Approximate values from a learned model for real and hypothetical materials

Cs₄Li₃In₃Sn₄Te₁₆ (space group P2₁), missing Li atom (VLi) by ML-HSE06 (remark: further charges may be stable) => (0/-) acceptor level above the valence band 0.31 eV
SrTiO₂(TeO₃) (space group P2₁/c) by ML-r²SCAN => high-frequency dielectric constant 4.29
EuSi2 on GaN(000-1) by ML-r²SCAN with HSE06 band edges (remark: this method failed a lab check) => E_c − E_F at the interface 0.71 eV
SnGePoO₆ (space group P4₂nm), (100) face by ML-r²SCAN => specific surface energy 0.85 J/m2
Li₃Ca₅Cu₂P₅ (space group P2₁/m), temperature: 300 by ML-r²SCAN => r2SCAN-BTE orientationally averaged lattice thermal conductivity at 300 K in the isotopically pure limit 3.14 W m⁻¹ K⁻¹
Pd₂Ga/In₂AsP (001) by ML-r²SCAN => specific interface energy γ_i 0.74 J/m2
glassy Si₀.₅₆Al₀.₃₅Y₀.₀₉O₁.₇₈ by ML-r²SCAN (remark: a learned potential made the glass) => estimated E_g including tail states 4.63 eV
amorphous In43As27Zn18Sn12 oxide by ML-r²SCAN+rVV10 (remark: a learned potential made the glass) => formation energy per atom -1.75 eV atom⁻¹
LiIrSi₂O₆ (space group C2/c) by ML-TASK => estimated bandgap 2.80 eV
Fr₉Na₃In₈Ag₄ (space group Fd3̄m) by ML-r²SCAN => formation energy -0.19 eV atom⁻¹
Ca₂PbSnTeSe₃ (space group R3m), Te self-interstitial (Teᵢ), at the allowed chemical potentials that minimize its formation energy by ML-r²SCAN+rVV10 with HSE06 band edges (remark: further charges may be stable) => formation energy (E_F = E_g/2) 2.16 eV
Mn(HSO₄)₂ (space group P2₁/c) by ML-r²SCAN+U+rVV10 and HSE06 => low-frequency dielectric constant 5.47